Machine-learning estimates, not calculations

We ran ML-r²SCAN+rVV10 on Co₂FeAl(100) (Fm3̄m) deposited on NbSb₂(001) (C2/m) and found that its work of separation per unit area is 3.8 J m-2. We ran ML-r²SCAN+rVV10 on Al₂O₃(100) (C2/m) deposited on KZnF₃(100) (Pm3̄m) and found that its work of separation per unit area is 1.52 J m-2. When PdGa(100) (P2₁3) deposited on NiB(111) (Cmcm) is calculated with ML-r²SCAN+rVV10, the work of separation per unit area is 2.2 J m-2.